Calculated results with some random noise added

Q: What does approximate HSE06 hybrid DFT give for Sn on In's site next to Zn on In's site in bixbyite In2O3 (Ia-3)?
A: The binding energy (positive if they attract) (Sn_In(+1) + Zn_In(-1) → Sn_In–Zn_In(0)) is 0.83 eV.

Task: estimate the approximate HSE06 hybrid DFT result for C on S's site next to interstitial H in 2H-MoS2 (P63/mmc).
Answer: binding energy (positive if they attract) (between neutral defects) 2.98 eV

Task: estimate the approximate HSE06 hybrid DFT result for Sc on Zr's site next to Si on Zr's site in monoclinic ZrO2 (P21/c).
Answer: binding energy (positive if they attract) (Sc_Zr(-1) + Si_Zr(0) → Sc_Zr–Si_Zr(-1)) 0.55 eV

Q: What does approximate HSE06 hybrid DFT give for Ca substituting for Al neighboring Ge substituting for Al in alpha-aluminum oxide (R-3c) (remark: some electrons of Ca_Al–Ge_Al(-4) may be the host's own; some electrons of Ge_Al(-3) may be the host's own)?
A: The binding energy (positive if they attract) (Ca_Al(-1) + Ge_Al(-3) → Ca_Al–Ge_Al(-4)) is -0.8 eV.

Q: What does approximate HSE06 hybrid DFT give for As on Ge's site next to Ga on Ge's site in rutile GeO2 (P42/mnm)?
A: The binding energy (positive if they attract) (As_Ge(+1) + Ga_Ge(-1) → As_Ge–Ga_Ge(0)) is 0.24 eV.

Task: estimate the approximate HSE06 hybrid DFT result for Ca on Al's site next to Si on Al's site in wurtzite AlN (P63mc).
Answer: binding energy (positive if they attract) (between neutral defects) 5.08 eV

Task: estimate the approximate HSE06 hybrid DFT result for Al substituting for Si neighboring a C-site vacancy in β-silicon carbide.
Answer: binding energy (positive if they attract) (Fermi level at the conduction band's bottom) 0.84 eV

Task: estimate the approximate HSE06 hybrid DFT result for F substituting for O neighboring the H interstitial in antiferrodistortive STO (remark: sensitive to the host's soft mode; the perfect host can distort, which the reference lacks).
Answer: binding energy (positive if they attract) (F_O(+1) + H_i(+1) → F_O–H_i(+2)) 0.21 eV

Q: What does approximate HSE06 hybrid DFT give for C substituting for N neighboring Mg substituting for Si in beta-silicon nitride (P6₃/m) (remark: C_N–Mg_Si can rearrange into a lower defect)?
A: The binding energy (positive if they attract) (C_N(0) + Mg_Si(-2) → C_N–Mg_Si(-2)) is -1.05 eV.

Task: estimate the approximate HSE06 hybrid DFT result for a gallium–nitrogen divacancy in gallium(III) nitride.
Answer: binding energy (positive if they attract) (between neutral defects) 3.37 eV

Task: estimate the approximate HSE06 hybrid DFT result for Y substituting for Zr neighboring Y substituting for Zr in ordered Hf₀.₅Zr₀.₅O₂ (Pc) (ordered alloy) (remark: the host may rearrange around Y_Zr–Y_Zr(+1); the host may rearrange around Y_Zr(+1)).
Answer: binding energy (positive if they attract) (Y_Zr(0) + Y_Zr(+1) → Y_Zr–Y_Zr(+1)) 0.55 eV

Task: estimate the approximate HSE06 hybrid DFT result for P substituting for Si neighboring a Si-site vacancy in hafnium orthosilicate (I4₁/amd) (remark: P_Si–v_Si(-5) has rearranged away from the named sites; P_Si–v_Si(-5) may not be converged; P_Si–v_Si can rearrange into a lower defect; some electrons of P_Si(-5) may be the host's own; P_Si(-5) may not be converged; v_Si(-4) may not be converged; v_Si can rearrange into a lower defect).
Answer: binding energy (positive if they attract) (Fermi level at the conduction band's bottom) -2.95 eV

Task: estimate the approximate HSE06 hybrid DFT result for Cd on Ga's site next to Mg on Ga's site in zinc-blende GaP (F-43m).
Answer: binding energy (positive if they attract) (Cd_Ga(-1) + Mg_Ga(-1) → Cd_Ga–Mg_Ga(-2)) -0.69 eV

Q: What does approximate HSE06 hybrid DFT give for Al on Si's site next to Sn on Si's site in diamond cubic Si (Fd-3m)?
A: The binding energy (positive if they attract) (Fermi level at mid-gap) is 0.03 eV.

Q: What does approximate HSE06 hybrid DFT give for Ca substituting for Y neighboring Si substituting for Y in cubic yttria?
A: The binding energy (positive if they attract) (between neutral defects) is 4.77 eV.

Task: estimate the approximate HSE06 hybrid DFT result for B on Mg's site next to Ti on Mg's site in MgO (Fm-3m) (remark: B_Mg–Ti_Mg(-3) can rearrange into a lower defect; B_Mg–Ti_Mg(-3) has rearranged away from the named sites; the host may rearrange around B_Mg–Ti_Mg(-3); some electrons of B_Mg–Ti_Mg(-3) may be the host's own; B_Mg–Ti_Mg can rearrange into a lower defect; some electrons of B_Mg(-2) may be the host's own).
Answer: binding energy (positive if they attract) (Fermi level at the conduction band's bottom) 1.63 eV